Surrogate-model predictions

Mo2GaC (0001)/HfB12 (100) junction by ML-predicted r²SCAN+rVV10 → ideal work of separation 5.21 J m-2